# Neural-network predictions for materials that may not exist (not simulated directly)

Al0.625Ga0.375N/In0.1875Al0.8125N on In0.0625Ga0.9375N(0001) by ML-HSE06 with spin–orbit coupling (remark: this method failed a lab check) → conduction band offset (In0.1875Al0.8125N relative to Al0.625Ga0.375N) -0.39 eV
BaAl6Fe5As4O26 (P-1) by ML-r2SCAN+U → rigidity modulus 73 GPa
Si1−xGex (x = 0.96875)–ZnxMg1−xS (x = 0.3125) heterointerface on AlAs0.9375Sb0.0625(110) by ML-HSE06 with spin–orbit coupling (remark: this method failed a lab check) → valence band offset (Si0.03125Ge0.96875 relative to Zn0.3125Mg0.6875S) 2.51 eV
K4MgZnSi6O16 (No. 4) by ML-HSE06 → low-frequency dielectric constant 6.39